{"formula": "tetragonal GaVO4", "sg": "#88", "case": "gallium vacancy (Vac_Ga) diffusion, ion charge: 3, path: the easiest", "xc": "ML-r2SCAN on a learned potential's paths", "diffusion barrier [eV]": 1.72}
{"formula": "triclinic ZrTiO4", "sg": "#2", "case": "oxygen vacancy (V_O) diffusion, ion charge: -2, path: the easiest", "xc": "ML-HSE06 on a learned potential's paths", "diffusion barrier [eV]": 0.67}
{"formula": "monoclinic Cu2B2SeS3", "sg": "#5", "case": "sulfur diffusing interstitially, path: the easiest", "xc": "ML-HSE06 on a learned potential's paths", "diffusion barrier [eV]": 0.45}
{"formula": "Li2CeTl2As3S8", "sg": "I-4m2", "case": "Ce migration by the vacancy mechanism, charge: 1, path: the easiest", "xc": "ML-r2SCAN+rVV10 on a learned potential's paths", "diffusion barrier [eV]": 1.91}
{"formula": "monoclinic MnO(OH)", "sg": "#14", "case": "manganese vacancy (V_Mn) diffusion, ion charge: 2, path: the easiest", "xc": "ML-r2SCAN on a learned potential's paths", "diffusion barrier [eV]": 1.73}
{"formula": "monoclinic HfNbZnBiO7", "sg": "#15", "case": "oxygen diffusing interstitially, path: the easiest", "xc": "ML-HSE06 on a learned potential's paths", "diffusion barrier [eV]": 1.33}
{"formula": "orthorhombic Ca5Sn2N6", "sg": "#55", "case": "calcium vacancy (V_Ca) diffusion, ion charge: 2, path: the easiest", "xc": "ML-r2SCAN+rVV10 on a learned potential's paths", "diffusion barrier [eV]": 0.81}
{"formula": "orthorhombic ZrB2", "sg": "#63", "case": "boron diffusing interstitially, path: the easiest", "xc": "ML-r2SCAN on a learned potential's paths", "diffusion barrier [eV]": 1.02}
{"formula": "orthorhombic ScZn2O2(PO4)", "sg": "#62", "case": "zinc diffusing interstitially, ion charge: 2, path: the easiest", "xc": "ML-HSE06 on a learned potential's paths", "diffusion barrier [eV]": 0.51}
{"formula": "cubic La2Pb2O7", "sg": "#227", "case": "lanthanum vacancy (V_La) diffusion, ion charge: 3, path: the easiest", "xc": "ML-r2SCAN on a learned potential's paths", "diffusion barrier [eV]": 2.55}
{"formula": "tetragonal Sc2MgZn3", "sg": "#123", "case": "magnesium diffusing interstitially, path: the easiest", "xc": "ML-r2SCAN on a learned potential's paths", "diffusion barrier [eV]": 0.23}
{"formula": "orthorhombic CaScO(NO3)", "sg": "#62", "case": "calcium diffusing interstitially, ion charge: 2, path: the easiest", "xc": "ML-r2SCAN on a learned potential's paths", "diffusion barrier [eV]": 0.50}
{"formula": "orthorhombic ZrScO(LiO3)", "sg": "#62", "case": "zirconium vacancy (V_Zr) diffusion, ion charge: 2, path: the easiest", "xc": "ML-r2SCAN on a learned potential's paths", "diffusion barrier [eV]": 2.44}
{"formula": "triclinic Si4As2O11", "sg": "#1", "case": "oxygen vacancy (V_O) diffusion, ion charge: -2, path: the easiest", "xc": "ML-HSE06 on a learned potential's paths", "diffusion barrier [eV]": 0.90}
{"formula": "Ca3SbN", "sg": "Pm-3m", "case": "Ca migration by the interstitial mechanism, charge: 2, path: the easiest", "xc": "ML-r2SCAN on a learned potential's paths", "diffusion barrier [eV]": 0.35}
{"formula": "monoclinic HgBe3O4", "sg": "#8", "case": "mercury diffusing interstitially, ion charge: 2, path: the easiest", "xc": "ML-HSE06 on a learned potential's paths", "diffusion barrier [eV]": 0.35}